Q: What does ML-DFT (r2SCAN) give for Mg3Re3Sb2PtO9 (space group Cmcm)?
A: The plasma frequency is 3.27 eV.

Task: estimate the ML-hybrid DFT (HSE06) result for O-site F (F_O) in ZnInGaO4 (indium gallium zinc oxide) (space group Cmcm) (remark: further charges may be stable).
Answer: E(1+/0) - E_VBM 2.71 eV

Task: estimate the ML-r²SCAN+U+rVV10 and HSE06 result for Co(PH3)2Cl2 (space group R-3m).
Answer: high-frequency relative permittivity 3.22

Q: What does ML-hybrid DFT (HSE06) give for Mn2Al3In3Te2Se6 (space group Pm)?
A: The estimated E_gap is 1.21 eV.

Q: What does ML-DFT (r2SCAN) give for the (01-12) facet of Sr3MgNb2O9 (strontium magnesium niobate) (space group P-3m1)?
A: The valence band maximum below the vacuum level is 5.81 eV.

Q: What does an ML model of a learned potential give for amorphous Sb19Si13Se68?
A: The density ρ is 4.31 g/cm^3.

Task: estimate the ML-r²SCAN+rVV10 with HSE06 band edges result for the cubic AlP(111)A/orthorhombic Ca2SnO4(010) heterointerface.
Answer: valence band offset ΔEv (positive if lower in the substrate) 2.11 eV

Q: What does ML-DFT (r2SCAN) give for Sc9Ge5 (space group R-3)?
A: The ΔHf is -0.81 eV atom⁻¹.

Task: estimate the ML-r²SCAN+rVV10 result for amorphous Ga35Ge17S38Se10 (remark: a learned potential made the glass).
Answer: E-modulus 51.9 GPa

Task: estimate the ML-DFT (r2SCAN) result for Co8As (space group I4/mmm).
Answer: room-temperature resistivity 13.5 uOhm cm

Task: estimate the ML-r²SCAN+rVV10 result for non-crystalline Si-La-O-N (cation ratio Si:La = 92:8, N/(N+O) = 0.64) (remark: a learned potential made the glass).
Answer: E-modulus 173 GPa

Q: What does ML-r²SCAN+rVV10 with HSE06 band edges give for the cubic NaI(100)/rhombohedral Ba2NF(0001) heterointerface?
A: The valence band offset ΔEv (positive if lower in the substrate) is -2.80 eV.

Task: estimate the ML-r²SCAN+rVV10 with HSE06 band edges result for Ir(111) on a SrHfO3(001) substrate.
Answer: barrier height ΦBn 2.63 eV

Task: estimate the ML-DFT (r2SCAN) result for the (100) surface of Ti6BiN (space group Fmmm).
Answer: workfunction 3.80 eV

Q: What does ML-r²SCAN+rVV10 with HSE06 band edges give for the cubic Mg2Si(110)/SiO2(100) (I-42d) heterointerface?
A: The valence band offset ΔEv (positive if lower in the substrate) is 5.19 eV.

Task: estimate the ML-DFT (r2SCAN) result for Hf6BP2 (space group P-62m) (remark: without LO-TO splitting).
Answer: highest optical phonon frequency at Γ 450 cm⁻¹

Task: estimate the ML-r²SCAN+rVV10 result for non-crystalline Ge–Si–As–Se (15 at.% Ge, 11 at.% Si, 7 at.% As and 67 at.% Se) (remark: a learned potential made the glass).
Answer: E-modulus 13.2 GPa

Task: estimate the ML model of a learned potential result for non-crystalline Al0.39La0.31Si0.19Ti0.11Ox.
Answer: density ρ 4.12 g/cm^3

Task: estimate the ML-DFT (r2SCAN) result for Ca2LaVN4 (space group Pmn21) (remark: without LO-TO splitting).
Answer: highest optical phonon frequency at Γ 805 cm⁻¹

Task: estimate the ML-DFT (r2SCAN) result for Ti5WC4 (space group C2/m).
Answer: plasma frequency 2.60 eV

Q: What does ML-r²SCAN+U give for LiWMoO3(PO4)2 (space group Cm)?
A: The ΔHf is -2.31 eV atom⁻¹.

Q: What does ML-DFT (PBEsol) give for CaMgAl (space group Imma)?
A: The room-temperature resistivity is 13.3 uOhm cm.

Task: estimate the ML-r²SCAN+rVV10 result for Mo3CoP4 (space group Pmn2_1).
Answer: plasma frequency 2.27 eV

Q: What does ML-r²SCAN+rVV10 give for the (110) surface of YAs (space group F-43m)?
A: The valence band maximum below the vacuum level is 4.69 eV.

Q: What does ML-DFT (r2SCAN) give for BeAl on top of Al2O3 (remark: a learned potential made the glass; this method failed a lab check)?
A: The effective work function of the metal on the dielectric is 3.63 eV.

Q: What does ML-DFT (r2SCAN) give for Co and Mo on each other's sites in MoCo2Te4 (space group Immm) (charge: 0)?
A: The swap energy ΔE_swap for two nearby atoms is 1.67 eV.

Q: What does ML-hybrid DFT (HSE06) give for KNaGa2Te4 (space group C2/c)?
A: The estimated E_gap is 1.88 eV.

Task: estimate the ML-r²SCAN, quasi-harmonic to first order result for Sc2Ru3Zn (space group R-3m).
Answer: mean linear thermal expansion coefficient at room temperature from r2SCAN 8.5 ppm/°C

Task: estimate the ML-DFT (r2SCAN) result for Mn6PS5Br (space group C2/c).
Answer: effective mass of holes 1.91 m_0

Q: What does ML-DFT (r2SCAN) give for Y2RhAs (space group P21/m)?
A: The bulk modulus is 92 GPa.

Task: estimate the ML-DFT (r2SCAN) result for strontium in hexagonal close-packed cobalt at 400 K.
Answer: GB segregation free energy -1.87 eV

Q: What does ML-HSE06+SOC give for the In0.375Ga0.625As0.25Sb0.75/In0.375Al0.625As0.5Sb0.5 interface, coherently strained to (001)-oriented GaSb (remark: this method failed a lab check)?
A: The conduction band offset ΔEc (positive if lower in the first layer) is 0.47 eV.